Compound  Space group  Theory  Bulk elastic modulus [GPa]
Tl7Fe7GePtO16  P-31m  ML-r²SCAN  80